README: all listed values are machine-learned estimates of what the stated method would give and should not be cited as calculations or measurements. Some random noise has been added.

Result for the F_i defect at the Mn5Ge3/SiGe(110) interface (remark: an idealized interface), estimated r2SCAN level, segregation energy (negative when the best interface site is more stable than a site inside the semiconductor): -1.8 eV.
The short answer is that the estimated r2SCAN interfacial dopant segregation energy for Cl at an interstitial site at the junction of TiAl3 and Ge(111) (remark: an idealized interface) is about -1.9 eV.
Modelling an extra Nb atom between lattice sites located at the Si(111)/V3Ge boundary (remark: an idealized interface) with estimated r2SCAN, one finds that the interfacial segregation energy (energy at the preferred interface site, taking the semiconductor interior as zero) is about -3.17 eV.
For a system consisting of an interstitial Mn atom where Ga (α-gallium) meets Si(110) (remark: an idealized interface), the estimated r2SCAN segregation energy per dopant atom is -2.22 eV.
Turning to the YGe/Si(001) heterointerface hosting an extra O atom between lattice sites (remark: an idealized interface), the estimated r2SCAN bulk-to-interface segregation energy amounts to about -2.28 eV.
Checked the estimated r2SCAN segregation energy (best interface site versus semiconductor bulk, negative values favour pile-up) for the Zr5Pb3/Si(001) interface with the Hf_i defect (remark: an idealized interface) and got -2.23 eV.
Applied to the Pt3Si (cementite type)/Ge(001) interface with a single C interstitial (remark: an idealized interface), estimated r2SCAN gives the minimum segregation energy (interface minus semiconductor interior, at the most favourable site) as -1.86 eV.
In this work, the interface segregation energy (referenced to the dopant inside the semiconductor, negative if the best interface site attracts it) for the Sc interstitial where CoSi2 meets Si(111) (remark: an idealized interface) at the estimated r2SCAN level is -0.8 eV.
For S at a site normally held by Si at the plane of contact between ScGe (CrB type) and Si(110) (remark: an idealized interface), the segregation energy (dopant energy at the best interface site minus that inside the semiconductor) at the estimated r2SCAN level of theory is about -3.6 eV.
Applied to the VIr/SiGe(001) heterointerface hosting an interstitial F atom (remark: an idealized interface), estimated r2SCAN gives the interface segregation energy (referenced to the dopant inside the semiconductor, negative if the best interface site attracts it) as -0.58 eV.
Using estimated r2SCAN, we find that the best-site segregation energy (interface minus semiconductor interior) for the Cr/SiGe(001) heterointerface hosting In on the Si sublattice (remark: an idealized interface) is about -0.7 eV.
Evaluating the bulk-to-interface segregation energy for As at a site normally held by Ge at the interface of Ge(111) with an overlayer of MoAl5 (remark: an idealized interface) with estimated r2SCAN gives -1.92 eV.
Property: best-site segregation energy (interface minus semiconductor interior); system: the P-on-Ge substitution at the Ge(110) face beneath a layer of NiSi (remark: an idealized interface); estimated r2SCAN value: -1.6 eV.
